ML-HSE06 + spin-orbit coupling predicts that Hg0.6875Zn0.1875Cd0.125Te/ZnTe grown on CdTe(001) (remark: this method failed a lab check) has an electron barrier from the first layer into the second layer of 1.11 eV. ML-r²SCAN+D3 gives non-crystalline CdSeS (atomic ratio Cd:Se:S = 12:23:65) (remark: a learned potential made the glass) a ΔE_f of -0.07 eV per atom.